Output of a DFT surrogate for known or invented materials (not first-principles results):

Y2Mo2N3 in C2/m; ML-r2SCAN, quasi-harmonic to first order; mean linear thermal expansion at 300 K by r2SCAN 6.4 10⁻⁶/K
P4₁2₁2 SiO₂(101)/P3̄m1 CaZn₂As₂(0001); ML-r2SCAN+rVV10 with HSE06 band edges; valence offset (film less substrate) -4.09 eV
MnIr₃ in P6₃/mmc; ML-r2SCAN meta-GGA; plasma frequency 3.76 eV
P6̄2m Pt₂Ge(101̄0)/R3̄m Ge₄As₂Te₇(0001) interface; ML-r2SCAN+rVV10 (remark: this method failed a lab check); work of separation 1.19 J/m²